Output of a DFT surrogate for possibly hypothetical materials (not simulated directly):

non-crystalline Ag14Ge66Si20 (at.%)
functional: ML-r2SCAN+rVV10
remark: a learned potential made the glass
Young modulus: 78 GPa

non-crystalline Si0.79Y0.21O1.153N0.494
functional: ML-r2SCAN+rVV10
remark: a learned potential made the glass
Young modulus: 115 GPa

amorphous Hf64Mg22La14 oxide
functional: ML-r2SCAN+rVV10
remark: a learned potential made the glass
Young modulus: 131 GPa

non-crystalline (Ta2O5)0.55(Al2O3)0.36(Bi2O3)0.09
functional: ML-r2SCAN+rVV10
remark: a learned potential made the glass
Young modulus: 97 GPa

non-crystalline (SiO2)0.74(B2O3)0.088(CaO)0.155(Al2O3)0.017
functional: ML-r2SCAN+rVV10
remark: a learned potential made the glass
Young modulus: 59 GPa

non-crystalline Si0.84W0.16O1.266N0.596
functional: ML-r2SCAN+rVV10
remark: a learned potential made the glass
Young modulus: 109 GPa

non-crystalline (Al2O3)0.37(MgO)0.466(ZrO2)0.164
functional: ML-r2SCAN+rVV10
remark: a learned potential made the glass
Young modulus: 137 GPa

a-Fe59Zr8B33 (at.%)
functional: ML-DFT (r2SCAN)
remark: a learned potential made the glass; the modulus is about 15% above a fully relaxed glass's
Young modulus: 193 GPa